Neural-network predictions (not calculations).

ML-r2SCAN run on Au2 Pd8 V1 (C2/m), (001) face finished: γ_surf = 1.46 J/m²
ML-r2SCAN run on Ag1 K2 Nb1 Se4 (Fddd), (013) face finished: γ_surf = 0.17 J/m²